Estimates for ideal, clean interfaces

Compound, Method, Remark, Result
P6/mmm ScB2(11-20) on I4/mmm In(101), ML-estimated r2SCAN+rVV10, -, interface separation energy 2.07 J m⁻²
Ac(100) on CuAl(001), ML-estimated r2SCAN+rVV10, -, interface separation energy 2.68 J m⁻²
NaCl(110) on ThO2(110), ML-estimated r2SCAN+rVV10, -, interface separation energy 0.89 J m⁻²
Ti(0001) coating on orthorhombic perovskite-type CaTiO3(001), ML-estimated r2SCAN+rVV10, this method failed a lab check: a work of adhesion's change between two substrates, work of interfacial separation per unit area 2.83 J m⁻²